Estimates for ideal, clean interfaces

formula; functional; remark; work of separation [J/m²]
P63/mmc Dy(10-11) on Fm-3m CaTe(100); ML-estimated r²SCAN+rVV10; this method failed a lab check: work of separation; 0.93
Fm-3m PaAs(100) on Pbam PbZrO3(001); ML-estimated r²SCAN+rVV10; this method failed a lab check: work of separation; 1.94
Zn(0001) on YTaO4(010) (M′-fergusonite structure); ML-estimated r²SCAN+rVV10; this method failed a lab check: a work of adhesion's change between two substrates; 0.48
Si (110) (Fd-3m) covered by NiAl (110) (Pm-3m); ML-estimated r²SCAN+rVV10; this method failed a lab check: work of separation; 2.67